CsSrSb (P4/nmm), Na incorporated on the Cs sublattice by ML-HSE (remark: further charges may be stable) => (+1/0) donor level above the valence band 0.03 eV